Machine-learning estimates, not calculations

Q: What does surrogate hybrid DFT (HSE06) give for W substituting for Hf complexed with interstitial Be in baddeleyite-type hafnium oxide?
A: The binding energy (positive if they attract) (between neutral defects) is 0.47 eV.

Q: What does surrogate hybrid DFT (HSE06) give for Re substituting for Al complexed with interstitial Cu in α-alumina in R-3c (remark: shallow levels aren't counted)?
A: The transition level above valence band (-1/-2) is 7.75 eV.

Task: estimate the ML-hybrid DFT (HSE06) result for Cl substituting for N complexed with Mn substituting for Ga in gallium nitride (GaN).
Answer: binding energy (positive if they attract) (between neutral defects) 2.79 eV